Machine-learning estimates, not calculations

* ferroelectric orthorhombic HfO2, Ta_Hf–Ti_Hf: ML-HSE06 hybrid DFT pairing energy for Ta_Hf^{-1} + Ti_Hf^{-1} -> (Ta_Hf–Ti_Hf)^{-2} (isolated defects minus complex) 0.12 eV
* 3C-SiC (space group F-43m), O_Si–Li_i: ML-estimated HSE06 hybrid DFT pairing energy for EF = Ev + Eg/2 (isolated defects minus complex) 0.99 eV
* Si, Cl_i–Co_i: estimated HSE06 hybrid DFT (remark: shallow levels aren't counted) transition level ε(+1/0) measured from the VBM 0.67 eV
* corundum (Al2O3), La_Al–Na_Al: ML-HSE06 hybrid DFT (remark: shallow levels aren't counted) transition level ε(−1/−2) measured down from the CBM 6.13 eV